# Learned estimates of DFT results for possibly hypothetical materials (not calculations)

Formula & Functional & Interface energy [J/m²] \\
\hline
c-BN(110)/Hf interface & ML-r2SCAN & 1.3 \\
β-Ga$_2$O$_3$(-201)/Pt$_3$Si interface & ML-r2SCAN & 1.0 \\
ZnS(001)/Zr$_2$Si interface & ML-r2SCAN & -0.1 \\
InAs(100)/RuAl interface & ML-r2SCAN & 1.0 \\
AlP(001)/TiIr$_3$ interface & ML-r2SCAN & 0.7 \\
HfGa2 on Si(110) & ML-r2SCAN & 0.8 \\
BeTe(110)/Mo$_2$B interface & ML-r2SCAN & 1.8 \\
Re3B on GaAs(110) & ML-r2SCAN & 1.9 \\